At the ML-r²SCAN level, Na1 O4 S1 Tl1 in P31c, trigonal shows an estimated E_gap of 4.90 eV.
According to ML-HSE06, C16H12O in Imma has an estimated E_gap of 3.31 eV.
At the ML-r²SCAN level, a ditantalum boride(211) slab in I4/mcm, tetragonal shows a surface energy σ of 3.25 J/m^2.
According to ML-r²SCAN+rVV10, amorphous Sn70Ga16Zn14 oxide (remark: a learned potential made the glass) has an E-modulus of 126 GPa.
According to ML-r²SCAN, Co2 Ta1 V1 in Fm-3m, cubic has a bulk resistivity at room temperature of 41.2 μΩ-cm.
According to ML-r²SCAN with HSE06 band edges, the interface between Pt7Cu and β-Ga2O3 (001) (remark: this method failed a lab check) has a Schottky barrier Φn of 1.47 eV.
At the ML-r²SCAN with hybrid band edges level, amorphous Sc0.5Zr0.5O1.5N0.17 on Ge (remark: a learned potential made the glass; this method failed a lab check) shows a conduction band offset (insulator relative to the semiconductor) of 2.09 eV.
According to ML-r²SCAN+rVV10, the (100) surface of ZnIn2GaPS3 in P4/n (from the bulk band edges) has an ionization potential (IP) of 5.53 eV.
At the ML-r²SCAN level, SrGaAlS4 in Fddd shows a valence-band hole effective mass of 1.23 mₑ.
At the ML-r²SCAN level, terbium aluminium borate in R32, rhombohedral shows a valence-band hole effective mass of 8.3 mₑ.
According to ML-r²SCAN+rVV10 with HSE06 band edges, Cu (100) on PbF2 (110) (remark: this method failed a lab check) has a Schottky barrier Φn of 1.85 eV.
According to ML-r²SCAN, an AgZr gate electrode on a-HfO2, interfacial oxygen 4.5 nm⁻² (remark: a learned potential made the glass; this method failed a lab check) has a WF_eff of 3.73 eV.
At the ML-r²SCAN level, Al21 Li6 Si6 Sn2 in P1, triclinic (remark: without LO-TO splitting) shows a highest Γ-point phonon frequency of 440 cm⁻¹.
According to ML-RPBE, the (010) surface of ScAsSi2 in Cmcm has an energy of nitrogen adsorption with the revised Perdew–Burke–Ernzerhof (RPBE) functional of 0.15 eV.
At the ML-r²SCAN level, CrAu14La in Amm2 shows a formation energy per atom of -0.19 eV/atom.
At the ML-r²SCAN level, O6 Ru1 Ti2 in Cmmm, orthorhombic shows a K0 of 245 GPa.
At the ML-r²SCAN level, AgHgGaS3 in Cm shows a high-frequency dielectric constant ε∞ (r2SCAN) of 7.42.
At the ML-PBEsol level, K2Cr20Ir3 in C2 shows a bulk resistivity at room temperature of 128 μΩ-cm.
At the ML-r²SCAN with hybrid band edges level, GaN covered by a-Ta0.7Hf0.3O2.35 (remark: a learned potential made the glass; this method failed a lab check) shows a conduction band offset (insulator relative to the semiconductor) of 1.42 eV.
At the ML-r²SCAN+rVV10 level, a Ca2 Cd1 P1 Sb1(100) slab in Cmc21, orthorhombic shows a surface energy σ of 0.93 J/m^2.
At the ML-r²SCAN level, Eu5Ge3 in I4/mcm shows a formation energy per atom of -0.73 eV/atom.
At the ML-r²SCAN level, Fe-doped Ti at 600 K shows a free energy change per solute atom on segregation from the bulk to grain boundaries of -0.39 eV.
According to ML-PBEsol, lanthanum disilicide in I41/amd, tetragonal has a bulk resistivity at room temperature of 21.6 μΩ-cm.
According to ML-r²SCAN+rVV10, Ge2 S3 Sn1 in P-1, triclinic has a Tr(κL)/3 of the isotopically pure material at 300 K (BTE, r2SCAN functional) of 2.26 W/mK.